Estimates, from a fitted model

Columns: ML-estimated static dielectric constant; ML-estimated fundamental gap [electronvolts]; ML-estimated coefficient of thermal conductivity [W/(m K)]
Er3Ga3O12Pr2 | 14.4 4.53 3.3
Ba2Fe0.06Yb0.94NbCe0.018O6.036 | 35.4 3.61 2.9
Se4SnZnZr | 50.0 1.04 0.79
Ti0.25Zr0.25Hf0.25Sn0.1875Fe0.0625O2 | 29.8 2.94 2.7
Ge3O9SrZr | 9.9 5.16 2.2
EuLaMo2O9 | 13.2 3.16 2.6
La4N6O24Sr3 | 8.4 4.67 1.7
ZnW0.25Mo0.75O4 | 9.7 3.51 2.1
NiHgO2 | 10.4 1.79 5.7
CaLa2MoS7 | 18.4 1.70 1.0
Cl3LiNi | 6.1 3.51 1.9
O15RbSc3V4 | 11.5 2.85 3.0
Bi5La3O15Sr3 | 41.1 2.75 1.1
AlBaLaO4 | 18.9 5.92 2.1
Ba4Bi3ErO10 | 28.8 2.97 0.9
Br3Eu | 8.0 2.45 1.1